amorphous As18Sb27Te46Se9 by ML-r2SCAN with HSE06's shift (remark: a learned potential made the glass; this method failed a lab check) => predicted Tauc gap 0.69 eV
amorphous silicon phosphorus oxynitride (Si$_{0.93}$P$_{0.07}$O$_{0.214}$N$_{1.214}$) by ML-r2SCAN with HSE06's shift (remark: a learned potential made the glass; this method failed a lab check) => predicted Tauc gap 4.68 eV
amorphous Ba60Sr40 oxynitride with 37% N by ML-r2SCAN with HSE06's shift (remark: a learned potential made the glass; this method failed a lab check) => predicted Tauc gap 2.31 eV
amorphous W$_{0.39}$Al$_{0.27}$Sb$_{0.2}$Te$_{0.14}$ by ML-r2SCAN with HSE06's shift (remark: a learned potential made the glass; this method failed a lab check) => predicted Tauc gap 1.87 eV